These calculated values have been blurred a little, so none is exact.

The approximate r2SCAN+rVV10 with HSE06 band edges functional places the φ<sub>Bp</sub> for P21/c Co2Al9(101) on Pmn21 Cu2HgSiSe4(110) (remark: this method failed a lab check: a barrier's change between two metals on one substrate) at about 0.99 eV.
For reference, the approximate r2SCAN with HSE06 band edges φ<sub>Bp</sub> for a nickel germanide/H-terminated diamond(111) stack (remark: this method failed its lab check) is about 0.0 eV.
The entry for GdSi on O-terminated diamond(001) (remark: this method failed its lab check; 4f levels left out) records the approximate r2SCAN with HSE06 band edges φ<sub>Bp</sub> as about 2.75 eV.
For P63/mmc Ti(0001) on Pmn21 Cu2HgSiSe4(010) (remark: this method failed a lab check: a barrier's change between two metals on one substrate), approximate r2SCAN+rVV10 with HSE06 band edges gives the φ<sub>Bp</sub> as about 0.38 eV.
The value we adopt for the approximate r2SCAN with HSE06 band edges φ<sub>Bp</sub> of PtSi on GaN(10-10) (remark: this method failed its lab check) is 2.41 eV.
Within approximate r2SCAN+rVV10 with HSE06 band edges, the φ<sub>Bp</sub> for PdCoO<sub>2</sub>(0001) (R-3m) deposited on tungsten diselenide (0001) (P6<sub>3</sub>/mmc) (remark: this method failed a lab check: a barrier's change between two metals on one substrate) comes to 0.83 eV.
For reference, the approximate r2SCAN with HSE06 band edges φ<sub>Bp</sub> for an indium triphosphide/SiGe(001) stack (remark: this method failed its lab check) is about -0.34 eV.
Estimated φ<sub>Bp</sub> for MgAu(110) (Pm-3m) deposited on copper niobium sulfide (110) (P-43m) (remark: this method failed a lab check: a barrier's change between two metals on one substrate) (approximate r2SCAN+rVV10 with HSE06 band edges): about 1.73 eV.
Approximate r2SCAN+rVV10 with HSE06 band edges | P-6m2 WN(10-10) on F-43m CdS(110) (remark: this method failed a lab check: a barrier's change between two metals on one substrate) | φ<sub>Bp</sub> | 2.15 eV
The value we adopt for the approximate r2SCAN with HSE06 band edges φ<sub>Bp</sub> of a La<sub>3</sub>Se<sub>4</sub>/cadmium selenide (0001) stack (remark: this method failed its lab check) is 1.9 eV.
The approximate r2SCAN+rVV10 with HSE06 band edges result for the φ<sub>Bp</sub> of P213 CoSi(110) on P-4m2 InGaSb2(100) [zincblende (110)] (remark: this method failed a lab check: a barrier's change between two metals on one substrate) is 0.6 eV.
